Predictions of a model fitted to DFT for known or invented materials:

When O migration by the vacancy mechanism in Bi2O3 (space group Ia-3) (charge: -2, path: the easiest) is calculated with ML-r²SCAN on a learned potential's paths, the E$_m$ is 0.7 eV. We ran ML-r²SCAN+rVV10 on a learned potential's paths on aluminum vacancy diffusion in ordered In$_{0.5}$Al$_{0.5}$Sb (space group P$\bar{4}$m2) (ion charge: 3, path: the easiest) and found that its E$_m$ is 1.8 eV. We ran ML-r²SCAN on a learned potential's paths on cadmium vacancy diffusion in Ga$_4$CdBaO$_8$ (space group P$\bar{3}$1m) (ion charge: 1, path: the easiest) and found that its E$_m$ is 2.2 eV. When Ru migration by the interstitial mechanism in NpNiRu (space group Imma) (path: the easiest) is calculated with ML-r²SCAN on a learned potential's paths, the E$_m$ is 0.5 eV. We ran ML-HSE06 on a learned potential's paths on lead interstitial migration in VIn$_2$As$_6$Pb$_2$O$_{18}$ (space group I$\bar{4}$) (ion charge: 2, path: the easiest) and found that its E$_m$ is 0.6 eV. When cadmium vacancy diffusion in In$_{10}$Cd$_{14}$Ca$_8$O$_{37}$ (space group R$\bar{3}$c) (ion charge: 2, path: the easiest) is calculated with ML-HSE06 on a learned potential's paths, the E$_m$ is 1.3 eV. When O migration by the vacancy mechanism in Cs2Y2Ti3O10 (space group P21/c) (charge: -2, path: the easiest) is calculated with ML-r²SCAN+U on a learned potential's paths, the E$_m$ is 0.7 eV. We ran ML-HSE06 on a learned potential's paths on Y migration by the vacancy mechanism in YScO3 (space group Pnma) (charge: 3, path: the easiest) and found that its E$_m$ is 3.3 eV.